Approximate values: calculated results with some random noise added.

In the case of a Σ = 5 (310) boundary in molybdenum containing carbon in interstitial void 1, the segregation energy per defect from approximate r²SCAN is about -2.29 eV.
This section concerns As on N's site next to C on N's site in wurtzite GaN (P63mc), whose transition level above valence band (+2/+1) in approximate HSE is about 0.26 eV.
For Fm-3m GeTe(100) on P-3m1 TiS2(0001), the approximate r2SCAN+rVV10 with HSE06 band edges conduction offset (film less substrate) is about 0.60 eV.
Next is Cd_Al or Cd_Ga at the Al<sub>0.25</sub>Ga<sub>0.75</sub>N/GaN(0001) interface (areal density 2.85 × 10¹⁴ cm⁻²), where approximate r²SCAN puts the energy relative to the main interface site (in place of Ga, in the fifth atomic layer of GaN) at about -0.03 eV.
System: the complex formed by a vacancy on the Se sublattice and a vacancy on the Se sublattice in zinc(II) selenide; functional: approximate r²SCAN; transition level above valence band (+4/+2): 0.6 eV.
The approximate r²SCAN value of the binding energy (positive if they attract) (Al_Ga(0) + F_i(-1) → Al_Ga–F_i(-1)) for the complex formed by interstitial F and a substitutional Al impurity at the Ga site in gallium(III) nitride (remark: Al_Ga–F_i can rearrange into a lower defect; F_i can rearrange into a lower defect) is about 0.06 eV.
Turning to the rhombohedral CuRhO<sub>2</sub>(01-12)/rock-salt MgO(100) interface, the approximate r2SCAN+rVV10 with HSE06 band edges conduction offset (film less substrate) amounts to -2.44 eV.
For a system consisting of Bi_Ge or Bi_Si at the Si<sub>0.5</sub>Ge<sub>0.5</sub>/Ge(001) heterointerface (areal density 1.55 × 10¹⁴ cm⁻²) (remark: the alloy is an ordered stand-in), the approximate r²SCAN segregation energy (from the interior of Si0.5Ge0.5) is about 0.09 eV.
Question: For RuSb/3C-SiC(100) (remark: this method failed its lab check), what is the hole barrier in approximate r2SCAN with HSE06 band edges? Answer: about 1.47 eV.
Using approximate r²SCAN, we find that the segregation energy (from the interior of GaSb) for Te in place of Sb at the interface of InAs on GaSb(001) (1.33×10¹⁴ per cm²) is about -0.2 eV.
